# Values estimated by a neural network for real and hypothetical materials (not first-principles results)

According to ML-HSE06, La2YScS6(110) surface (space group C2/m) (from the bulk band edges) has an ionisation energy of 6.0 eV. At the ML-HSE06 level, SrC2O4·H2O(02-3) surface (space group P-1) (from the bulk band edges) shows an ionisation energy of 7.7 eV. According to ML-HSE06, the (11-1) surface of CuP2 (space group P21/c) (from the bulk band edges) has an ionisation energy of 5.3 eV. According to ML-HSE06, the (02-3) surface of C14H16N2OPd (space group P-1) (from the bulk band edges) has an ionisation energy of 5.9 eV. At the ML-r2SCAN+rVV10 level, NaCu2Br3(110) surface (space group Cmcm) (from the bulk band edges) shows an ionisation energy of 5.1 eV. According to ML-HSE06, the (100) surface of Cd3Fe5Ga4S16 (space group P1) (from the bulk band edges) has an ionisation energy of 6.8 eV. At the ML-r2SCAN+rVV10 level, Ra2Bi2O2Se3(20-1) surface (space group C2/m) (from the bulk band edges) shows an ionisation energy of 4.8 eV. According to ML-HSE06, RbBiSiS4(010) surface (space group P21/c) (from the bulk band edges) has an ionisation energy of 6.4 eV. According to ML-HSE06, MnFe3In4O12(0001) surface (space group P-6m2) (from the bulk band edges) has an ionisation energy of 6.5 eV. According to ML-HSE06, the (0001) surface of Na2Ba4O5 (space group R-3m) (from the bulk band edges) has an ionisation energy of 3.1 eV. At the ML-r²SCAN level, the (11-2) surface of CsLiCrO4 (space group P21/c) (from the bulk band edges) shows an ionisation energy of 7.2 eV. According to ML-r²SCAN, the (0001) surface of LaHfSbO6 (space group P-31c) (from the bulk band edges) has an ionisation energy of 5.3 eV.